Machine-learning estimates, not calculations

According to ML-predicted HSE06, interstitial Cr next to interstitial O in alpha-Al2O3 (space group R-3c) has a complex binding energy for p-type limit, E$_F$ = E$_v$ (energy cost of separating the pair) of -0.83 eV. At the ML-HSE06 level, the $\mathrm{Ca_{Zr}}$–$\mathrm{O_{i}}$ complex in monoclinic zirconium dioxide (space group No. 14) shows a complex binding energy for neutral defects (energy cost of separating the pair) of 1.4 eV. According to ML-HSE06, the $\mathrm{Li_{i}}$–$\mathrm{Ni_{i}}$ complex in silicon (Si) has a complex binding energy for $\mathrm{Li_{i}}$ (q = +1) + $\mathrm{Ni_{i}}$ (q = 0) ⇌ ($\mathrm{Li_{i}}$-$\mathrm{Ni_{i}}$) (q = +1) (energy cost of separating the pair) of 0.08 eV. According to ML-estimated HSE06, the $\mathrm{Br_{O}}$–$\mathrm{P_{Hf}}$ complex in hafnia (HfO$_2$) (space group No. 29) has a complex binding energy for $\mathrm{Br_{O}}$ (q = +1) + $\mathrm{P_{Hf}}$ (q = -3) ⇌ ($\mathrm{Br_{O}}$-$\mathrm{P_{Hf}}$) (q = -2) (energy cost of separating the pair) of 1.87 eV. At the ML-estimated HSE06 level, the $\mathrm{V_{N}}$–$\mathrm{Cr_{i}}$ complex in gallium(III) nitride (GaN) shows a complex binding energy for neutral defects (energy cost of separating the pair) of 2.5 eV.